These calculated values have been blurred a little, so none is exact.

The approximate r²SCAN number for the strongest segregation energy of Li in the Ti matrix (T = 550 K) is about -0.25 eV.
The strongest segregation energy obtained with approximate r²SCAN for Cl in the Ni matrix (T = 750 K) is about -1.77 eV.
At the approximate r²SCAN level, the strongest segregation energy for Br in the W matrix (T = 900 K) is -3.3 eV.
Evaluating the strongest segregation energy for Pb in Au at 650 K with approximate r²SCAN gives -0.24 eV.
The approximate r²SCAN value of the strongest segregation energy for W in the Ag matrix (T = 450 K) is 0.12 eV.
